ML-r²SCAN gives V11O18 (P1) a heat of formation of -2.7 eV/atom.
ML-HSE06 gives Mg₆Bi₃As (Ia3̄, no. 206) a predicted electronic band gap of 1.0 eV.
ML-r²SCAN gives Er₁₂In₄CN₃ (P2, no. 3) a heat of formation of -1.0 eV/atom.
ML-r²SCAN with HSE06's shift predicts that a-Si₀.₃₃Ge₀.₃₁Al₀.₂₇Sr₀.₀₉O₁.₇₇₅ (remark: a learned potential made the glass; this method failed a lab check) has a predicted Tauc bandgap E_g of 5.3 eV.
ML-r²SCAN+rVV10 with HSE06 band edges gives Zn(0001) on SnO(001) (litharge structure) a Φ_Bn of -0.3 eV.
ML-r²SCAN gives crystalline Zr3AlC4 on amorphous HfO2 with 4.5 O/nm² between them (remark: a learned potential made the glass) an unrelaxed W_sep of 3.4 J/m^2.
ML-r²SCAN gives YS2 (Immm) (temperature: 300) a mean κ_lat at room temperature with no phonon–isotope scattering (r2SCAN phonon BTE) of 8 W/(m·K).
ML-r²SCAN with HSE06 band edges predicts that Cl on O's site in Cd2OSe (I-42d) (in the growth that favours it most) (remark: further charges may be stable) has a formation energy for E_F in the middle of the band gap of -0.6 eV.
ML-r²SCAN gives paired Sr-on-Mo and Mo-on-Sr antisites in SrMoO₄ (P2/c, no. 13) (charge: 0) an E_f (close antisite pair) of 5.8 eV.
ML-r²SCAN gives crystalline Ti₃CuN₄/ZrO₂, with 4.5 O/nm² at the interface (remark: a learned potential made the glass; this method failed a lab check) an eWF of 4.7 eV.
ML-r²SCAN predicts that Ti₂V₃N₄ (C2/m, no. 12) has an electrical resistivity at 300 K of 59 μΩ-cm.
ML-RPBE predicts that the (10-10) surface of V2CuC (P63/mmc) has a RPBE E_ad(OH) of -1.1 eV.
ML-r²SCAN and HSE06 predicts that Sr2GaMoO5N (Cc) has a static k value of 17.
ML-r²SCAN predicts that RuW on amorphous HfSiO4 (remark: a learned potential made the glass; this method failed a lab check) has an eWF of 4.4 eV.
ML-r²SCAN+rVV10 with HSE06 band edges gives the body-centered tetragonal In(101)/orthorhombic Ba₅Sb₄(100) contact (remark: this method failed a lab check) a Φ_Bn of 0.2 eV.
ML-r²SCAN predicts that Sr₂Rh (Fm3̄m, no. 225) has a B_0 of 33 GPa.
ML-PBEsol predicts that the (01-15) surface of HfTi2Nb4Mo (R-3m) has a workfunction of 4.0 eV.
ML-r²SCAN+rVV10 with HSE06 band edges predicts that the tetragonal Cs₂HgO₂(001)/tetragonal Bi₂O₂Se(101) heterointerface has a valence band offset ΔE_v (positive if lower in Bi₂O₂Se) of -0.8 eV.
ML-r²SCAN gives Ba₂Fe₄Ga₃Ge (I4̄m2, no. 119) a B_0 of 53 GPa.
ML-r²SCAN predicts that Ag14ZnSi (Amm2) has a B_0 of 105 GPa.
ML-r²SCAN+U predicts that NiPa₂MoO₈ (P1̄, no. 2) has a CBM effective mass of 7 m₀.
ML-r²SCAN and r²SCAN+rVV10 gives CuGa₄InTe₈ (P4̄2m, no. 111) a high-frequency relative permittivity of 11.
ML-r²SCAN gives the CdSe(0001̄)–VN interface a γ_int of 0.5 J/m^2.
ML-r²SCAN predicts that IrGa₂Al (Cmcm, no. 63) has a shear elastic modulus of 49 GPa.
ML-r²SCAN gives the (110) surface of Ag3Sb (Fm-3m) a surface energy of 0.6 J/m^2.
ML-r²SCAN gives Cd₂SnP₂Se (I4̄m2, no. 119) (remark: without LO-TO splitting) a highest optical phonon frequency at Γ of 324 cm^-1.
ML-HSE06 gives a (110)-oriented Mg₃BeS₄ surface (Pmn2₁, no. 31) (from the bulk band edges) an ionization potential (IP) of 7.1 eV.
ML-r²SCAN gives the BeTe(110)–LaH₂ interface a γ_int of -0.9 J/m^2.
ML-r²SCAN predicts that Y2O2Te (I4/mmm) (at 300 K) has an isotope-pure lattice thermal conductivity (LTC) of 7 W/(m·K).
ML-r²SCAN predicts that TiNb₁₈Al₄Ir (Pn3̄m, no. 224) has a predicted electronic band gap of 0.0 eV.
ML-HSE06 gives Ba16Te7SO40 (P-1) a predicted electronic band gap of 4.2 eV.
ML-r²SCAN+rVV10 gives 1L-Bi₂Se₃ supported on Pd(111) an unrelaxed work of adhesion of 1.6 J/m^2.